BaSc2S4 (No. 125) was studied in ML-r2SCAN+rVV10 shifted to the HSE06 gap, where its Abbe number (ν_d) equals 12.7.